# ML estimates for known or invented materials

When ZnLa2Cr2SnO9 (P21/m) is calculated with ML-r²SCAN+U, the hole effective mass is 4.9 m₀.
We ran ML-r²SCAN+rVV10 on the titanium ditelluride/ML tin diselenide contact and found that its unrelaxed work of separation W<sub>sep</sub> is 0.25 J/m².